| Formula | Theory | Electron barrier [eV] |
|---|---|---|
| Cu3Au(111) on WO3(−101) (monoclinic tungsten trioxide structure) | ML-r²SCAN+rVV10 with HSE06 band edges | 0.03 |
| TiAl (101)/BeO (112̄0) | ML-r²SCAN+rVV10 with HSE06 band edges | 4.72 |